Rough figures, taken from calculations and perturbed at random.

Within the approximate HSE06 approximation, the energy change on moving the impurity from the interior of GaN to the interior of AlN for Sc in place of Al or Ga at the interface of AlN on GaN(0001) (2.85×10¹⁴ per cm²) takes the value -0.03 eV.
With exchange and correlation described by approximate r2SCAN+rVV10 with HSE06 band edges, the VBM of MgB4 relative to NaF for the MgB4(101)/NaF(100) heterojunction is 7.79 eV.
Using approximate HSE06+SOC, we find that the CBM of GaAs0.375Sb0.625 relative to In0.75Ga0.25As for the junction between InGaAs (In content 75%) and GaAsSb (Sb content 62.5%), (001) orientation, at the in-plane lattice constant of InP is 0.63 eV.
With the approximate r2SCAN+rVV10 with HSE06 band edges functional, the VBM of In2Se3-oct relative to SnS2 for SnS2/In2Se3-oct bilayer (remark: this method failed a lab check: barrier for holes) works out to 0.26 eV.
Here the impurity segregation energy from the bulk for the phosphorus dopant replacing silicon at site 1 of atomic plane 5 (coordinated by 4 Si) at the interface between silicon and amorphous Ti0.50Si0.50, sample 11 is given by approximate HSE06+SOC as -0.45 eV.
